Learned estimates of DFT results for materials that may not exist (not calculations)

compound	space group	case	functional	remark	(-1/0) acceptor level above the valence band [eV]
ordered ZnGe0.5Si0.5P2	No. 82	Mg substitutional on Zn	ML-r2SCAN with HSE06 band edges	further charges may be stable	2.16
YMgAgAs2	No. 156	Si substitutional on As	ML-r2SCAN with HSE06 band edges	further charges may be stable	0.00